Machine-learning estimates, not calculations

1. ferroelectric orthorhombic HfO2, Ca–H complex (Ca_Hf–H_i): estimated HSE06 hybrid DFT pairing energy for neutral defects (energy released on pairing) 4.68 eV
2. wurtzite GaN [P6_3mc, no. 186], F–C complex (F_N–C_i): ML-predicted HSE06 hybrid DFT pairing energy for F_N^0 + C_i^0 ⇌ (F_N–C_i)^0 (energy released on pairing) 2.46 eV
3. ZB InP, Al–H complex (Al_In–H_i): ML-HSE06 hybrid DFT pairing energy for neutral defects (energy released on pairing) 0.15 eV
4. hexagonal La2O3 [P-3m1], C on O's site next to Sr on La's site: surrogate HSE06 hybrid DFT pairing energy for C_O^+6 + Sr_La^-1 ⇌ (C_O–Sr_La)^+5 (energy released on pairing) 1.2 eV
5. 4H-SiC [P6_3mc, no. 186], P–Mn complex (P_C–Mn_i): surrogate HSE06 hybrid DFT pairing energy for neutral defects (energy released on pairing) 0.65 eV
6. α-quartz SiO2, Ge–Na complex (Ge_Si–Na_Si): ML-estimated HSE06 hybrid DFT pairing energy for Ge_Si^0 + Na_Si^+2 ⇌ (Ge_Si–Na_Si)^+2 (energy released on pairing) 0.44 eV
7. wurtzite AlN [P6_3mc, no. 186], Li–Li complex (Li_Al–Li_i): ML-estimated HSE06 hybrid DFT pairing energy for neutral defects (energy released on pairing) 5.87 eV
8. monoclinic Ga2O3, Hf–Y complex (Hf_Ga–Y_Ga): estimated HSE06 hybrid DFT pairing energy for neutral defects (energy released on pairing) 0.07 eV
9. diamond cubic Si [Fd-3m], interstitial Mn next to interstitial vanadium (V, which isn't a vacancy): surrogate HSE06 hybrid DFT pairing energy for E_F = E_v + E_g/2 (energy released on pairing) 0.72 eV
10. rutile SnO2 [P42/mnm], Cl on O's site next to Si on Sn's site: ML-HSE06 hybrid DFT pairing energy for Cl_O^+1 + Si_Sn^+1 ⇌ (Cl_O–Si_Sn)^+2 (energy released on pairing) 0.31 eV
11. CuAu-I ordered In0.5Ga0.5As, As–Ba complex (As_In–Ba_In), ordered alloy phase: ML-estimated HSE06 hybrid DFT pairing energy for p-type limit, E_F = E_v (energy released on pairing) 0.81 eV
12. h-BN, Mg–Cl complex (Mg_B–Cl_i): surrogate HSE06 hybrid DFT pairing energy for Mg_B^-1 + Cl_i^+1 ⇌ (Mg_B–Cl_i)^0 (energy released on pairing) 2.53 eV
13. sapphire (Al2O3), Ca–W complex (Ca_Al–W_Al): ML-predicted HSE06 hybrid DFT pairing energy for Ca_Al^-1 + W_Al^+1 ⇌ (Ca_Al–W_Al)^0 (energy released on pairing) 0.56 eV
14. InGaZnO4 [P2/m, no. 10], Ta–vacancy complex (Ta_Ga–Vac_O), ordered alloy phase: ML-predicted HSE06 hybrid DFT pairing energy for Ta_Ga^+2 + Vac_O^0 ⇌ (Ta_Ga–Vac_O)^+2 (energy released on pairing) -0.15 eV
15. zinc blende CdTe, Cd–Li complex (Cd_Te–Li_i): surrogate HSE06 hybrid DFT pairing energy for neutral defects (energy released on pairing) 0.3 eV
16. zinc blende ZnSe, F–C complex (F_Se–C_i): surrogate HSE06 hybrid DFT pairing energy for p-type limit, E_F = E_v (energy released on pairing) 0.09 eV
17. C [Fd-3m], Cl on C's site next to Si on C's site: ML-estimated HSE06 hybrid DFT pairing energy for Cl_C^-1 + Si_C^0 ⇌ (Cl_C–Si_C)^-1 (energy released on pairing) 0.76 eV
18. β-Si3N4, Lu–K complex (Lu_Si–K_i): ML-predicted HSE06 hybrid DFT pairing energy for neutral defects (energy released on pairing) 5.57 eV
19. rhombohedral LaAlO3, B–Ga complex (B_La–Ga_O): ML-estimated HSE06 hybrid DFT pairing energy for B_La^0 + Ga_O^+1 ⇌ (B_La–Ga_O)^+1 (energy released on pairing) 2.58 eV
20. HfZrO4 [Pc], Ga on Hf's site next to Te on O's site, an ordered alloy: estimated HSE06 hybrid DFT pairing energy for neutral defects (energy released on pairing) 2.42 eV
21. HfSiO4 [I4_1/amd, no. 141], Nb–Y complex (Nb_Si–Y_Hf): ML-predicted HSE06 hybrid DFT pairing energy for neutral defects (energy released on pairing) 4.78 eV
22. zinc blende GaAs, B–Be complex (B_Ga–Be_Ga): ML-HSE06 hybrid DFT pairing energy for n-type limit, E_F = E_c (energy released on pairing) -0.07 eV